Rough figures, taken from calculations and perturbed at random

According to approximate hybrid DFT (HSE06), As on B's site next to C on As's site in cubic BAs in F-43m (remark: As_B–C_As(+1) can rearrange into a lower defect; As_B–C_As can rearrange into a lower defect) has a pairing energy ((As(B)–C(As))⁺ formed from As(B)²⁺ + C(As)⁻, positive if bound) of 1.6 eV.
According to approximate hybrid DFT (HSE06), a N interstitial adjacent to a N interstitial (Nᵢ–Nᵢ) in 4H-carborundum in No. 186 (remark: N_i can rearrange into a lower defect) has a pairing energy ((Nᵢ–Nᵢ)²⁻ formed from Nᵢ⁻ + Nᵢ⁻, positive if bound) of 0.7 eV.
At the approximate hybrid DFT (HSE06) level, Mg on the In site adjacent to Hf on the In site (Mg(In)–Hf(In)) in bixbyite indium sesquioxide shows a pairing energy ((Hf(In)–Mg(In))⁰ formed from Hf(In)⁺ + Mg(In)⁻, positive if bound) of 0.41 eV.
At the approximate hybrid DFT (HSE06) level, Sn on Ga's site next to a vacancy of N in wurtzite GaN in P63mc shows a pairing energy (Fermi energy at the conduction band edge, positive if bound) of 1.59 eV.
According to approximate hybrid DFT (HSE06), Ga on the Al site adjacent to Ga on the Al site (Ga(Al)–Ga(Al)) in alpha-aluminium oxide in No. 167 (remark: some electrons of Ga_Al–Ga_Al(-2) may be the host's own) has a (0/2-) level relative to the valence band maximum of 7.1 eV.
According to approximate DFT (r2SCAN), migration of the N interstitial in bixbyite scandium(III) oxide (q=+3) has a 3D migration barrier of 0.65 eV.
According to approximate hybrid DFT (HSE06), a Zn vacancy defect adjacent to N on the Te site (Vac(Zn)–N(Te)) in zinc telluride in No. 216 (remark: N_Te–v_Zn(+1) can rearrange into a lower defect; the host may rearrange around N_Te–v_Zn(+1); N_Te–v_Zn can rearrange into a lower defect) has a pairing energy ((N(Te)–Vac(Zn))⁺ formed from N(Te)⁻ + Vac(Zn)⁰ + 2 h⁺, positive if bound) of 0.5 eV.
According to approximate hybrid DFT (HSE06), a molybdenum divacancy (Vac(Mo)–Vac(Mo)) in 2H-molybdenum(IV) sulfide (remark: v_Mo–v_Mo(-1) can rearrange into a lower defect; v_Mo–v_Mo can rearrange into a lower defect; the host may rearrange around v_Mo–v_Mo(-1)) has an acceptor ionization energy (0/-) of -0.64 eV.
At the approximate DFT (r2SCAN) level, Vac(Al)-mediated Zr(Al) diffusion in zinc blende aluminium arsenide (q=-2) shows a 3D migration barrier of 1.71 eV.
According to approximate hybrid DFT (HSE06), migration of the F interstitial in rock salt magnesium monoxide (q=-1) has a 3D migration barrier of 1.01 eV.
According to approximate hybrid DFT (HSE06), Zr migration by the interstitial mechanism in ZnSe in F-43m (zinc-blende, charge +2, unpaired electrons: 2) (remark: The search reached its limit of time before it had tried every likely hop, so a lower path is likelier than usual; If the spin changes on the way, to 0 unpaired electrons, the barrier in r2SCAN could be as low as 0.74 eV; If the spin changes on the way, to 0 unpaired electrons, the barrier in HSE06 could be as low as 0.90 eV) has a 3D migration barrier of 1.34 eV.
According to approximate hybrid DFT (HSE06), S on N's site next to a vacancy of N in BN in F-43m (remark: S_N–v_N(-2) can rearrange into a lower defect; S_N–v_N(-2) has rearranged away from the named sites; S_N–v_N can rearrange into a lower defect; v_N can rearrange into a lower defect) has a pairing energy ((S(N)–Vac(N))²⁻ formed from S(N)⁺ + Vac(N)⁻ + 2 e⁻, positive if bound) of 3.29 eV.
At the approximate DFT (r2SCAN) level, C migration by the interstitial mechanism in Ni in Fm-3m (fcc) shows a 3D migration barrier of 1.78 eV.
According to approximate hybrid DFT (HSE06), an O vacancy defect adjacent to Sc on the Hf site (Vac(O)–Sc(Hf)) in monoclinic hafnium dioxide in No. 14 has a pairing energy ((Sc(Hf)–Vac(O))⁰ formed from Sc(Hf)⁻ + Vac(O)⁺, positive if bound) of 0.72 eV.
At the approximate hybrid DFT (HSE06) level, Al on Y's site next to Al on Y's site in cubic Y2O3 in Ia-3 (remark: the host may rearrange around Al_Y–Al_Y(+2)) shows a (2+/+) level's depth below the conduction band minimum of 4.82 eV.
At the approximate DFT (r2SCAN) level, migration of the He interstitial in wurtzite beryllium monoxide (q=0) shows a migration energy barrier along the [0 0 1] direction of 1.57 eV.
At the approximate DFT (r2SCAN) level, Vac(Al)-mediated Fe(Al) diffusion in wurtzite aluminium nitride (q=-3, unpaired electrons: 5) shows a migration barrier in the (0 0 1) plane of 2.19 eV.
According to approximate DFT (r2SCAN), migration of the Ti interstitial in cuprite dicopper oxide (q=+2) (remark: At the lowest form or the saddle a carrier is only weakly bound, and spreads over much of the supercell; The lowest form's or the saddle's largest moves, in the smaller cell and then in HSE06, add up to over 0.8 Å, so HSE06's value is less sure; At the highest saddle the closed shell isn't the lowest electronic state) has a 3D migration barrier of 0.83 eV.
According to approximate hybrid DFT (HSE06), S on O's site next to Zn on Ga's site in β-Ga2O3 in C2/m has a pairing energy (neutral defects, positive if bound) of 0.85 eV.
At the approximate hybrid DFT (HSE06) level, an O vacancy defect adjacent to Sr on the La site (Vac(O)–Sr(La)) in hexagonal lanthanum(III) oxide in No. 164 shows a pairing energy (Fermi energy at mid-gap, positive if bound) of 0.29 eV.
According to approximate hybrid DFT (HSE06), interstitial F adjacent to Na on the Ca site (Fᵢ–Na(Ca)) in α-calcium difluoride has a donor ionization energy (+/0) of 8.5 eV.
At the approximate hybrid DFT (HSE06) level, Ga on Zn's site next to a vacancy of O in wurtzite ZnO in P63mc shows a (3+/+) level relative to the valence band maximum of 1.43 eV.
According to approximate hybrid DFT (HSE06), P at a substitutional site adjacent to As at a substitutional site (P(C)–As(C)) in carbon in No. 227 (remark: As_C–P_C(0) has rearranged away from the named sites; the host may rearrange around As_C–P_C(0)) has a pairing energy ((As(C)–P(C))⁰ formed from As(C)⁰ + P(C)⁰, positive if bound) of 1.29 eV.
At the approximate hybrid DFT (HSE06) level, a H interstitial adjacent to a F interstitial (Hᵢ–Fᵢ) in diamond-cubic germanium shows a pairing energy ((Fᵢ–Hᵢ)⁰ formed from Fᵢ⁻ + Hᵢ⁺, positive if bound) of 0.96 eV.